Estimated by a model fitted to DFT

| Compound | Theory | Ideal work of separation [J/m2] |
|---|---|---|
| CrB(111)/Ti(0001) stack | estimated r2SCAN+rVV10 | 5.4 |